Estimated by a model fitted to DFT

With ML-HSE06, we obtain for vacancy-mediated zirconium diffusion in SiC in P63mc (4H, on C's site, paired with a vacancy of C, charge 0) a migration barrier of 4.85 eV.
With estimated r2SCAN, we obtain for S migration by the vacancy mechanism in ZnSe in F-43m (zinc-blende, on Se's site, paired with a vacancy of Se, charge +1) a hopping barrier for long-range diffusion of 1.91 eV.